These notes report only estimates from a machine-learned model of what the named methods would give, not calculations or measurements. Some random noise has been added.

ML-estimated HSE06 | the vacancy-centred In3TeV cluster in germanium | full dissociation energy (cost of separating the cluster into a vacancy and individual dopants, all neutral) | 5.1 eV
With ML-estimated HSE06, the neutral-pair binding energy for a defect pair in wurtzite GaN with Mo at an interstitial site next to the As-on-Ga substitution is about 2.0 eV.
We consider one Nb atom in an interstitial position as a nearest neighbour of the Te-on-O substitution in θ-Al2O3, for which the ML-estimated HSE06 binding energy (energy released when two neutral defects form a neutral pair) is about 0.69 eV.
Note on the 1NN complex of one Sb atom in place of a host Si atom with the B interstitial in zircon, ZrSiO4: complex binding energy (sum of the two neutral formation energies minus that of the neutral pair) with ML-estimated HSE06 is 2.1 eV.
With the ML-estimated HSE06 functional, the binding energy (separated minus paired, all defects neutral) for Cu occupying one Si site in the first coordination shell of Mg on the Si sublattice in Si (Fd-3m) works out to about 1.5 eV.
What does ML-estimated r2SCAN give for the interfacial segregation energy (energy at the preferred interface site, taking the semiconductor interior as zero) of substitutional Sb on the Si site sitting between the WSi2 (MoSi2 type) film and the Si(001) surface (remark: an idealized interface)? -0.9 eV.
The ML-estimated r2SCAN value of the minimum segregation energy (interface minus semiconductor interior, at the most favourable site) for the NbC/Si(001) heterointerface hosting a single Sb atom replacing Si (remark: an idealized interface) is about -0.6 eV.
System: Os(0001)/CrB-type VB(111) with N at 0.44 monolayer coverage between film and substrate (remark: not checked against measurements); functional: ML-estimated r2SCAN; interfacial work of separation: 2.9 J/m².
If ML-estimated HSE06 is used for Ge containing Cl at an interstitial site attached to a single AsV defect, the resulting trapping energy (energy released when the neutral cluster binds one more neutral interstitial) is 2.6 eV.
